Rough figures, taken from calculations and perturbed at random.

Based on approximate r2SCAN, the upper bound on the 3D migration barrier for Pd_i diffusion in zinc oxide (P6_3mc, wurtzite, +1 charge state, unpaired electrons: 1) is estimated at about 0.7 eV.
The value we adopt for the approximate HSE06 impurity segregation energy (interface minus bulk InP) of Te substituting for As or P at the In0.5Al0.5As/InP(001) interface (1.43×10¹⁴ cm⁻²) is about -0.06 eV.
The entry for the C-O pair (C_S–O_S) in 2H-tungsten disulfide (P6_3/mmc) (remark: C_S–O_S(0) has its parts in two layers) records the approximate HSE06 binding energy Eb (neutral defects, positive = bound) as about -0.2 eV.
In approximate HSE06, the metastable (0/-1) level's depth below the conduction band minimum associated with Ge on Ga's site next to interstitial O in beta-Ga2O3 (C2/m) is about 2.26 eV.
Property: metastable (+4/+3) level relative to the valence band maximum; system: N on O's site next to Sn on In's site in InGaZnO4 (P2/m, an ordered alloy); approximate HSE06 value: about 0.51 eV.
The approximate r2SCAN metastable (+4/+3) level relative to the valence band maximum for the N-Ti pair (N_O–Ti_In) in bixbyite indium oxide is -0.61 eV.
Method: approximate r²SCAN+rVV10 with HSE06 band edges; property: CBO (top layer relative to the bottom layer); structure: the 2D heterostructure LaOBr/GeI2; value: about 1.23 eV.
With the approximate r²SCAN+rVV10 with HSE06 band edges functional, the VBO (film relative to the substrate) for triclinic HfZrO4 (101) [baddeleyite (-101)] deposited on monoclinic GeS2 (001) works out to -0.05 eV.
What does approximate HSE06 give for the max. ETS over solute jumps of migration of the Sc_Cd–V_Cd pair in cadmium telluride (F-43m, zinc-blende, -1 charge state)? 1.3 eV.
The impurity segregation energy (interface minus bulk In0.5Ga0.5P) for the In0.5Ga0.5P/GaAs(001) heterojunction with an interfacial F interstitial (0.78×10¹⁴ cm⁻²), according to approximate r2SCAN, is about -0.3 eV.
The entry for the 2D heterostructure MoSeTe/Bi2Se3 (remark: unreliable, as it has next to no gap; this method failed a lab check: barrier for holes) records the approximate r²SCAN+rVV10 with HSE06 band edges VBO (bottom layer relative to the top layer) as about -1.47 eV.
For a system consisting of the C-N pair (C_Ge–N_Ge) in diamond-cubic germanium, the approximate HSE06 binding energy Eb (neutral defects, positive = bound) is about 0.5 eV.
